# Values estimated by a neural network for materials that may not exist (not first-principles results)

Q: What does ML-r²SCAN+rVV10 give for the NbN (110) (rock salt structure)–Ag (001) interface (remark: this method failed a lab check)?
A: The separation work is 2.1 J m⁻².

Task: estimate the ML-r²SCAN+rVV10 result for Au8BTcGa6F48 (space group P-1).
Answer: ΔEf -2.1 eV atom⁻¹